Estimated by a model fitted to DFT

I4/mmm WSi2(001) on R-3m KPrS2(0001)
functional: estimated r2SCAN+rVV10
remark: this method failed a lab check: work of separation
ideal work of separation: 0.3 J/m²